Output of a DFT surrogate for known or invented materials (not first-principles results):

According to ML-r2SCAN+rVV10, orthorhombic Ca2Si(001) with a hexagonal Ti5Si3(0001) overlayer (remark: this method failed a lab check) has an interface separation energy of 2.07 J m⁻².